Machine-learning estimates, not calculations

surrogate r²SCAN+rVV10 run on Pm3̄n Nb₃Sn(100)/Fm3̄m BaS(100) stack (remark: this method failed a lab check: work of separation) finished: work of separation = 1.05 J/m²